Estimates, from a fitted model

Columns: ML-estimated thermal conductivity λ [W/m·K]; ML-estimated average volume per atom [Å³]
ErKO8W2 (#15): 2.93, 13.0
AgCsI2 (I4/mcm): 0.273, 41
ScRe3O12: 2.95, 16.7
Sn0.0299Ge0.9657Se: 1.39, 23
Ba0.59Sr0.41Si2: 14.1, 25
Bi6Br3O16W2Y3: 1.06, 16.2
Fe4GeO8: 6.5, 11.0
Bi2Ca2S5: 1.13, 25
HfSbY: 10.6, 25
TbFe4Sb12: 1.51, 22
Br7CsNb3Se: 0.78, 28
Nb7Ni12Yb2 (#176): 9.7, 14.3
BrF8Li2Lu: 1.15, 13.5
O5PdTbY: 2.88, 12.6
As4HgSSc4 (#160): 2.40, 22
AuP2: 2.69, 18.6
ZrFeNb: 10.6, 17.1
K0.38Er0.62CoSb: 5.2, 22
B2Na2Se5Zn: 1.23, 23
CaLu1.92Ho0.08S4: 2.16, 23
Na2TiO3: 2.85, 13.0
Al0.95Ge0.05Au4: 23.8, 16.6
B3Ge4S10Y: 1.24, 21
CoS14Sn2Y6: 1.17, 21